Surrogate-model predictions

Calculations on a CrB(111) (Cmcm)/Hf2S(10-12) (P6_3/mmc) stack with estimated r2SCAN+rVV10 yield an interface separation energy of 3.84 J/m^2. With estimated r2SCAN+rVV10, we obtain for a ScSe(100) (Fm-3m)/HfSe2(0001) (P-3m1) stack (remark: this method failed a lab check: work of separation) an interface separation energy of 0.55 J/m^2. Calculations on a Cu(110) (Fm-3m)/NiMnSb(111) (F-43m) stack with estimated r2SCAN+rVV10 yield an interface separation energy of 3.3 J/m^2. Calculations on a PdCu3(110) (Pm-3m)/MnIr(110) (P4/mmm) stack with estimated r2SCAN+rVV10 yield an interface separation energy of 3.73 J/m^2. Calculations on a FePd(001) (P4/mmm)/NiB(111) (Cmcm) stack with estimated r2SCAN+rVV10 yield an interface separation energy of 4.76 J/m^2. With estimated r2SCAN+rVV10, we obtain for a Bi2Ir2O7(110) (Fd-3m)/K2PtCl4(201) (P4/mmm) stack (remark: this method failed a lab check: work of separation) an interface separation energy of 0.84 J/m^2. Calculations on an In(101) coating on Mo-terminated A15-structured Mo3Si(110) with estimated r2SCAN+rVV10 (remark: this method has passed no lab check, and failed one on pairs that react) yield a work of interfacial separation per unit area of 3 J/m^2. Calculations on an In(101) coating on sinoite-structured Si2N2O(110) with estimated r2SCAN+rVV10 (remark: this method failed its lab check) yield a work of interfacial separation per unit area of 1.11 J/m^2. With estimated r2SCAN+rVV10, we obtain for Rh(111) on C-ended Ti3AlC(111) (antiperovskite structure) (remark: this method has passed no lab check, and failed one on pairs that react) a work of interfacial separation per unit area of 5.38 J/m^2. With estimated r2SCAN+rVV10, we obtain for a CuInSe2(101) (I-42d)/Ag2ZnSnS4(103) (I-42m) stack an interface separation energy of 0.62 J/m^2. With estimated r2SCAN+rVV10, we obtain for a ScS(100) (Fm-3m)/Pt2Ge3(100) (Pnma) stack an interface separation energy of 1.81 J/m^2. Calculations on a SrMg2As2(0001) (P-3m1)/BaSiO3(001) (P2_12_12_1) stack with estimated r2SCAN+rVV10 yield an interface separation energy of 0.81 J/m^2.